Predictions of a model fitted to DFT (not calculations).

HgBeSe2 (space group Cm) by ML-r2SCAN+rVV10 (remark: without LO-TO splitting) => maximum zone-center phonon frequency (no LO-TO splitting) 507 cm-1
Ag$_2$SiTe$_3$ (space group Cmc2$_1$, No. 36) by ML-r2SCAN+rVV10 (remark: without LO-TO splitting) => maximum zone-center phonon frequency (no LO-TO splitting) 370 cm-1